cubic F12 Hg3 Na1 Rb4 [Im-3m, #229] by ML-r2SCAN -> states at Fermi level 0.27 per eV per atom
Ca3CuMg [Fmmm] by ML-r2SCAN -> states at Fermi level 0.8 per eV per atom
rhombohedral In5 Pd4 Zn2 [R3m, #160] by ML-r2SCAN -> states at Fermi level 0.30 per eV per atom
tetragonal Mg1 Sc3 Sr1 [I4mm, #107] by ML-r2SCAN -> states at Fermi level 0.8 per eV per atom